Formula  Space group  Case  Theory  Remark  Result
Ti$_{3}$Os$_{4}$Ge  No. 166  (0001) slab  ML-r²SCAN  -  vacuum work function 4.63 eV
GaSb/In0.1875Al0.8125P on InP(001)  -  -  ML-HSE06+SOC  this method failed a lab check  E$_{v}$(GaSb) - E$_{v}$(In$_{0.1875}$Al$_{0.8125}$P) 1.43 eV
Sr$_{3}$Pt$_{3}$In  No. 12  -  ML-r²SCAN  -  ω$_{p}$ 2.80 eV
Sr3Pt  Cmcm  (151) surface  ML-r²SCAN  -  S adsorption energy (r2SCAN) -3.12 eV
Mg$_{2}$Se$_{3}$O$_{8}$  No. 186  interstitial H (H$_{\mathrm{i}}$)  ML-HSE  further charges may be stable  (+1/0) CTL above the VBM 2.85 eV
TaSbO$_{5}$  No. 9  -  ML-GGA-PBEsol  -  G-modulus 84 GPa
Zr4P2N  Fd-3m  (311) surface  ML-r²SCAN  -  surface formation energy 1.62 J m-2
ZrGeTe$_{3}$  No. 12  -  ML-r²SCAN  -  G-modulus 11.1 GPa
TaRu$_{6}$In$_{5}$  No. 65  -  ML-r²SCAN  -  estimated energy gap 0.00 eV
Sc$_{3}$Bi$_{2}$Au$_{3}$  No. 6  -  ML-r²SCAN  -  ω$_{p}$ 2.00 eV
Ti$_{3}$SnO$_{8}$  No. 3  interstitial F (F$_{\mathrm{i}}$)  an ML model of the study of a defect (r2SCAN, against HSE06's band edges)  further charges may be stable  E$_{form}$ (mid-gap Fermi level, growth conditions favoring the defect) 3.11 eV
ZnS0.6875Te0.3125/Zn0.3125Cd0.6875S0.75Se0.25 on InSb(001)  -  -  ML-HSE06+SOC  this method failed a lab check  E$_{v}$(ZnS$_{0.6875}$Te$_{0.3125}$) - E$_{v}$(Zn$_{0.3125}$Cd$_{0.6875}$S$_{0.75}$Se$_{0.25}$) 0.62 eV
SrMg$_{2}$F$_{6}$  No. 12  -  ML-r2SCAN+U  -  E$_{form}$ -3.89 eV atom⁻¹
β-Al$_{x}$In$_{1-x}$GaO$_{3}$ (x = 0.75)/β-Al$_{1.25}$In$_{0.5}$Ga$_{0.25}$O$_{3}$, pseudomorphic on β-Ga$_{2}$O$_{3}$(010)  -  -  an ML model of a dielectric-dependent hybrid+SOC  this method failed a lab check  E$_{c}$(β-Al$_{1.25}$In$_{0.5}$Ga$_{0.25}$O$_{3}$) - E$_{c}$(β-Al$_{0.75}$In$_{0.25}$GaO$_{3}$) -0.12 eV
CsSr$_{2}$IO$_{6}$  No. 146  neutral Cs vacancy defect (Vac$_{\mathrm{Cs}}$), Cs-rich  ML-r2SCAN+rVV10  -  defect formation enthalpy ΔH$_{f}$ 4.75 eV
amorphous silicon lanthanum magnesium oxide (Si$_{0.74}$La$_{0.17}$Mg$_{0.09}$O$_{1.825}$)  -  -  ML-r²SCAN  a learned potential made the glass  per-atom formation energy -3.06 eV atom⁻¹
a-Hf-Y-O (cation ratio Hf:Y = 86:14)  -  -  ML-r2SCAN+rVV10  a learned potential made the glass  energy of formation ΔE$_{f}$ -3.76 eV atom⁻¹
I$\bar{4}$2d ZnGeAs$_{2}$(100)/P6$_{3}$/mmc WSe$_{2}$(0001) heterojunction  -  -  ML-r2SCAN+rVV10 with HSE06 band edges  -  E$_{v}$(ZnGeAs$_{2}$) - E$_{v}$(WSe$_{2}$) 0.46 eV
B-terminated CuAl2-type Ta$_{2}$B(001) with a Pt(001) overlayer  -  -  ML-r2SCAN+rVV10  this method failed a lab check  ideal work of separation 5.37 J m-2
Ir(100)/monolayer HfSe$_{2}$ contact  -  -  ML-r2SCAN+rVV10  -  unrelaxed separation energy per unit area 1.54 J m-2
CaHg3O2  C2/m  -  ML-r²SCAN  -  high-frequency dielectric constant ε$_{∞}$ (r2SCAN) 7.95
3C-SiC(100)/TiCo$_{3}$ interface  -  -  ML-r²SCAN  -  interface energy E$_{int}$ 1.95 J m-2
Mg$_{7}$Al$_{6}$P$_{6}$N$_{12}$O$_{13}$  No. 8  -  ML-r²SCAN  -  E$_{form}$ -2.12 eV atom⁻¹
CuAlP$_{2}$Se$_{6}$  No. 146  Pd substitutional on Se (Pd$_{\mathrm{Se}}$)  ML-r2SCAN+rVV10 with HSE06 band edges  further charges may be stable  (+1/0) CTL above the VBM 0.48 eV
a-Ca-Se-Ba (28 at.% Se and 16 at.% Ba, balance Ca)  -  -  ML-r2SCAN+rVV10  a learned potential made the glass  modulus of elasticity in tension 24.9 GPa
Fr$_{3}$Ca$_{3}$Al$_{14}$C$_{3}$O$_{13}$F$_{37}$  No. 1  at 300 K  ML-r²SCAN  -  lattice thermal conductivity κ$_{pure}$ of isotopically pure material 2.15 W m⁻¹ K⁻¹
Ba6Co5O15  C2  -  ML-r2SCAN+U  -  hole effective mass 13.9 m₀
Li2 Mo1 O4 P1 (010)  Pmn21  -  ML-r²SCAN  -  surface formation energy 0.49 J m-2
Sr$_{4}$Zr$_{3}$SnO$_{12}$  No. 2  -  ML-r²SCAN  without LO-TO splitting  highest Γ-point phonon frequency 790 cm^-1
IrLu on an amorphous Al$_{2}$O$_{3}$ substrate, with 2 O/nm² at the interface  -  -  ML-r²SCAN  a learned potential made the glass; this method failed a lab check  eWF 3.71 eV
BaCrSe3  Cmc21  -  ML-r²SCAN  -  G-modulus 15.7 GPa
Ba2 Eu1 O6 Ta1  R-3  -  ML-r²SCAN  without LO-TO splitting  highest Γ-point phonon frequency 799 cm^-1